Calculated results with some random noise added

Formula  Case  Theory  Energy of the -1/-2 transition below the conduction band bottom [eV]
monoclinic HfO2  Lu on Hf's site next to Ti on Hf's site  approximate HSE06  1.69